# Estimates from a network trained on simulations for real and hypothetical materials (not first-principles results)

SiMo2SeO10 (I4/mmm) was studied in ML-hybrid DFT (HSE06), where its predicted band gap equals 3.37 eV.